Surrogate-model predictions

{"formula": "alpha-quartz SiO2", "sg": "P3221", "case": "P on Si's site next to interstitial K", "xc": "surrogate HSE06", "pair binding energy ((P_Si–K_i)^2- formed from P_Si^1- + K_i^1-, energy released on pairing) [eV]": 0.51}
{"formula": "monoclinic gallium oxide", "case": "Cl_O-Li_Ga", "xc": "ML-HSE06", "remark": "shallow levels aren't counted", "(1-/0) CTL below the CBM [eV]": 2.85}